Compound	Space group	System	Method	Remark	Result
IrSn2/ZnTe (110)	-	-	ML-r2SCAN meta-GGA	-	γ_int 0.9 J m-2
AuAgTc	Fddd	(101) surface	ML-RPBE	-	nitrogen adsorption energy calculated with the RPBE functional 0.0 eV
Ga0.9375In0.0625P/Al0.875Ga0.125As0.0625P0.9375 on a (001) Al0.9375Ga0.0625As0.3125P0.6875 substrate	-	-	ML-HSE06 + SOC	this method failed a lab check	conduction band step from In0.0625Ga0.9375P to Al0.875Ga0.125As0.0625P0.9375 -0.4 eV
orthorhombic YPO4	Pnma	-	ML-r2SCAN meta-GGA	-	ε_elec from r2SCAN 3.1
monoclinic PtRu11O48	C2	-	ML-r2SCAN meta-GGA	-	ε_elec from r2SCAN 4.2
tetragonal Hf3Ta21Ru16C32	I4mm	(112)-oriented surface	ML-RPBE	-	carbon adsorption energy calculated with the RPBE functional 1.7 eV
hexagonal MoS2 (0001) deposited on BaNiO3 (10-10)	-	-	ML-r2SCAN+rVV10 with HSE06 band edges	-	valence band step from BaNiO3 to MoS2 0.3 eV
orthorhombic CsAuCl4	Pnma	(001)-oriented surface, from the bulk band edges	ML-r2SCAN+rVV10	-	ionisation energy 7.1 eV
hexagonal NbZn12Rh3	P-6	-	ML-r2SCAN meta-GGA	-	predicted energy gap 0.0 eV
tetragonal SmBi2O4Cl	P4/mmm	-	ML-r2SCAN and HSE06	-	electronic contribution to the dielectric constant 4.9
W alloyed with Mg (T = 750 K)	-	-	ML-r2SCAN meta-GGA	-	grain boundary segregation free energy -0.7 eV
glassy 42.2MgO·20.5Y2O3·25.3SiO2·12SrO	-	-	ML-r2SCAN meta-GGA	a learned potential made the glass	energy of formation (E_form) -3.3 eV per atom
monoclinic ScAuSi2P5	P21/m	-	ML-r2SCAN+rVV10	-	formation energy per atom -0.4 eV per atom
YPaO4	R-3m	(0001) surface	an ML model of the study of adsorption in HSE06 (starting from r2SCAN's structures)	-	CO adsorption energy (HSE06) 0.0 eV
triclinic Zr2O3(CO3)	P-1	(01-1)-oriented surface, from the bulk band edges	ML-r2SCAN meta-GGA	-	ionisation energy 7.4 eV
Au2IrSi	Pnma	(201) surface	an ML model of the study of adsorption in HSE06 (starting from r2SCAN's structures)	-	adsorption energy E_ads of H at the HSE06 level -0.6 eV
NaTmS2 (10-14) deposited on Bi4Si3O12 (100)	-	-	ML-r2SCAN+rVV10 with HSE06 band edges	4f levels left out	valence band step from Bi4Si3O12 to NaTmS2 1.5 eV
orthorhombic FrAgPuS3	Cmcm	temperature: 300 K	ML-r2SCAN+rVV10	-	k_L (no isotope scattering) 1.8 W/m-K
amorphous Si49Ni35B16 oxide	-	-	ML-r2SCAN+rVV10	a learned potential made the glass	tensile modulus 61 GPa
monoclinic U3Ni4Sn3Pt19	Pm	-	ML-r2SCAN meta-GGA	-	predicted energy gap 0.0 eV
glassy Ge34As23Te18S25	-	-	ML-r2SCAN with HSE06's shift	a learned potential made the glass; this method failed a lab check	predicted E_Tauc 0.8 eV
ML MoSe2 with an amorphous Si0.6Pr0.4O1.31N0.33 overlayer	-	-	ML-r2SCAN with hybrid band edges	a learned potential made the glass; this method failed a lab check; 4f levels left out	conduction band offset (CBO, Si0.6Pr0.4O1.31N0.33 minus MoSe2) 2.5 eV
La8Mg6Si4Pd15Au12	C2/m	-	ML-r2SCAN meta-GGA	-	plasma frequency ω_p 3.1 eV
tetragonal Pr2TaO4(AsO4)	I-4m2	-	ML-r2SCAN meta-GGA	-	formation energy per atom -3.0 eV per atom